Output of a DFT surrogate for materials that may not exist (not simulated directly).

ML-r²SCAN run on MgNb3Al2Sn2C3 in R3m finished: elastic stiffness C12 = 79 GPa
ML-r²SCAN run on CuZnTa2O7 in C2 finished: elastic stiffness C12 = 103 GPa
ML-r²SCAN run on TiNb6Ge in I4/m finished: elastic stiffness C12 = 141 GPa
ML-r²SCAN run on MnCo2Ga8 in Cmmm finished: elastic stiffness C12 = 46 GPa
ML-r²SCAN run on Ti8MnAl2C2O7 in R-3m finished: elastic stiffness C12 = 118 GPa
ML-r2SCAN+rVV10 run on N21H12 in R3c finished: elastic stiffness C12 = 17 GPa
ML-r2SCAN+rVV10 run on C6H8O4 in P-1 finished: elastic stiffness C12 = 10 GPa
ML-r²SCAN run on Zn2Cr3Fe3Ni4Ir4 in C2/m finished: elastic stiffness C12 = 161 GPa
ML-r²SCAN run on Sc2RhGa8 in P4/mmm finished: elastic stiffness C12 = 39 GPa
ML-r²SCAN run on Mn4FeCo2MoAs8 in R-3m finished: elastic stiffness C12 = 62 GPa
ML-r²SCAN run on Sr8Mg2Ge in C2/m finished: elastic stiffness C12 = 10 GPa
ML-r²SCAN run on Ba3GaF9 in Pnma finished: elastic stiffness C12 = 38 GPa